Read every value below as a machine-learned estimate of what the stated method would give, not as a calculation or measurement. Some random noise has been added.

With the ML-predicted hybrid DFT (HSE06) functional, the binding energy (positive if they attract) (between neutral defects) for a Ba_B-C_i pair in cubic BAs works out to 1.4 eV.
We consider Si on S's site next to interstitial Ti in zinc-blende ZnS (F-43m), for which the ML-predicted hybrid DFT (HSE06) binding energy (positive if they attract) (between neutral defects) is 5.1 eV.
At the ML-predicted r²SCAN+rVV10 level, the relaxed work of separation for the CuZn(110)/Sr2TiO4(001) interface with 1.3e15 chlorine atoms per square centimetre (remark: this method failed a lab check: a work of adhesion's change between two substrates) is 0.6 J m-2.
With ML-predicted hybrid DFT (HSE06), the E_b (neutral pair from neutral constituents, positive = bound) for P on O's site next to Sr on Hf's site in HfSiO4 (I41/amd) is 2.9 eV.
The value we adopt for the ML-predicted DFT (r2SCAN) interfacial segregation energy of a single zirconium interstitial where TiSi2 (C54) meets Ge(111) (remark: an idealized interface) is -3.4 eV.
In this work, the binding energy (positive if they attract) (between neutral defects) for Bi_{Si}-Bi_{Si} in zinc-blende SiGe (ordered alloy structure) at the ML-predicted hybrid DFT (HSE06) level is 0.16 eV.
ML-predicted hybrid DFT (HSE06) predicts the incremental binding energy (separate cluster and interstitial minus the combined complex, all neutral) for a single carbon interstitial attached to the dopant-decorated vacancy Sb3V in Si to be about 2.67 eV.
We consider a nearest-neighbor Au_{Sn}–Ni_{Sn} pair in rutile SnO2 (P4_2/mnm), for which the ML-predicted hybrid DFT (HSE06) Eb (neutral pair from neutral constituents, positive if bound) is 0.55 eV.
ML-predicted hybrid DFT (HSE06) puts the sequential binding energy (energy with which the preformed neutral cluster holds one further neutral interstitial) for interstitial hydrogen bound to a single TeV defect in α-Ge at about 2.13 eV.
This section concerns a complex of selenium occupying one S site and the V_S defect at nearest-neighbour separation in MoS2 monolayer, whose neutral binding energy (referenced to the two isolated neutral defects, positive if pairing is favoured) in ML-predicted hybrid DFT (HSE06) is 0.6 eV.
For the carbon-barium pair (Cᵢ–Ba_Ge) in Ge (germanium), ML-predicted hybrid DFT (HSE06) gives the association energy (neutral pair from neutral constituents, > 0 is attractive) as 1.7 eV.
Modelling the Pt(001)/WO3(010) interface after the addition of a sheet density of 7.2e14 hydrogen atoms per cm² (remark: not checked against measurements) with ML-predicted DFT (r2SCAN), one finds that the work of separation after relaxation is 0.3 J m-2.
